Estimated by a model fitted to DFT

## Pmmn Cu3Ge(001) on R-3 MnTiO3(01-12)
ML-predicted r2SCAN+rVV10 results
remark: this method failed a lab check: work of separation
work per unit area to separate the interface into two free surfaces: 1.05 J m⁻²

## orthorhombic CoB(210) covered by hexagonal WC(10-10)
ML-predicted r2SCAN+rVV10 results
work per unit area to separate the interface into two free surfaces: 4.18 J m⁻²